Surrogate-model predictions

{"compound": "monoclinic HfO2", "space_group": "P21/c", "system": "Fe on Hf's site next to In on Hf's site", "method": "estimated hybrid DFT (HSE06)", "binding energy (positive if they attract) (Fe_Hf(-2) + In_Hf(-1) → Fe_Hf–In_Hf(-3)) [eV]": -0.34}
{"compound": "monoclinic ZrO2", "space_group": "P21/c", "system": "W on Zr's site next to interstitial F", "method": "ML-predicted hybrid DFT (HSE06)", "binding energy (positive if they attract) (W_Zr(-1) + F_i(-1) → W_Zr–F_i(-2)) [eV]": -0.05}